Estimated by a model fitted to DFT

1. Pnma PdSi(111) covered by P6<sub>3</sub>/mmc Ti(0001): surrogate r2SCAN+rVV10 work of separation 4.29 J/m2
2. Fm-3m YH<sub>2</sub>(110) covered by P4<sub>1</sub>32 Nb<sub>3</sub>Al<sub>2</sub>C(110): surrogate r2SCAN+rVV10 work of separation 2.43 J/m2
3. I4<sub>1</sub>/a BaMoO<sub>4</sub>(101) covered by I-42d SiO<sub>2</sub>(110): surrogate r2SCAN+rVV10 work of separation 1.48 J/m2
4. Im-3m W(110) on Pm-3m KHgF3(110): surrogate r2SCAN+rVV10 (remark: this method failed a lab check: work of separation) work of separation 2.8 J/m2